Learned estimates of DFT results for materials that may not exist (not calculations):

Calculations on YSeTe (space group Pnma, #62) with ML-r2SCAN+rVV10 (remark: without LO-TO splitting) yield a top optical phonon of 191 cm⁻¹.
With ML-r2SCAN and r2SCAN+rVV10, we obtain for Al2CaBa2As4 (space group C2/m, #12) a static permittivity of 16.9.
With ML-DFT (r2SCAN), we obtain for In3Ni2Ca3 (space group P-62m, #189) a mean linear thermal expansion at 300 K of 18.1 ppm/K.
With ML-r2SCAN with HSE06 band edges, we obtain for a Si atom occupying an Al lattice site in AlGaN2 (space group Pmc21, #26) (at the chemical potential limit most favorable to the defect) (remark: further charges may be stable) a formation energy with Fermi level in mid gap of -0.41 eV.